crystal, functional, remark, work of separation [J/m²]
W (110) in contact with Ti₂N (110), ML-r²SCAN+rVV10, this method failed a lab check, 3.90
Zn (0001) in contact with BaSO₄ (100), ML-r²SCAN+rVV10, this method failed a lab check, 0.35
Os(0001) on CaMoO4(112) (scheelite structure), ML-r²SCAN+rVV10, this method failed a lab check, 0.99
Mg(0001) on Ca-ended CaSnO3(010) (orthorhombic perovskite structure), ML-r²SCAN+rVV10, this method failed a lab check, 0.92
TiAl (101) in contact with tetragonal zirconia-structured HfO₂ (001), ML-r²SCAN+rVV10, this method failed a lab check, 1.88
Cd (0001) in contact with LaInO₃ (010), ML-r²SCAN+rVV10, this method failed a lab check, 1.78
Sn(100) on CaF2(110) (fluorite structure), ML-r²SCAN+rVV10, this method failed a lab check, 0.33
Pt (111) in contact with WSi₂ (101), ML-r²SCAN+rVV10, this method failed a lab check, 4.45
Na (110) in contact with GaN (101̄0), ML-r²SCAN+rVV10, this method failed a lab check, 1.07
Al3Sc(111) on ZnO(10−10) (wurtzite structure), ML-r²SCAN+rVV10, this method failed a lab check, 1.80
Ca (111) in contact with NaCl (110), ML-r²SCAN+rVV10, this method failed a lab check, 0.47
Sr(111) on ZnGa2O4(001) (spinel structure), ML-r²SCAN+rVV10, this method failed a lab check, 1.89